Task: estimate the ML-r2SCAN and r2SCAN+rVV10 result for Cs3GeAsSe5 [P21/c].
Answer: static relative permittivity 7.7